Estimates for ideal, clean interfaces

film of Nb₃Pt(110) on Ba₂ZrS₄(001)
functional: ML-estimated r2SCAN+rVV10
remark: this method failed a lab check: work of separation
work of separation (WoS): 1.6 J/m^2

P6/mmm YSi2(10-11) on P42/mnm MoO2(101)
functional: ML-estimated r2SCAN+rVV10
work of separation (WoS): 1.71 J/m^2